Estimates for ideal, clean interfaces

Q: What does ML-estimated r2SCAN+rVV10 give for LaZn(110) (Pm$\bar{3}$m)/TiSi$_2$(021) (Cmcm)?
A: The work of separation (WoS) is 2.51 J m-2.